Estimated by a model fitted to DFT

When the B_Hf-H_i pair in monoclinic HfO2 is calculated with estimated HSE06 (remark: shallow levels aren't counted), the E(+2/+1) − E_VBM is 0.44 eV. When a nearest-neighbor pair of Ca substituting for C and a C atom occupying a Si site in 4H-SiC is calculated with ML-HSE06 (remark: shallow levels aren't counted), the transition level above valence band (0/-1) is 1.78 eV.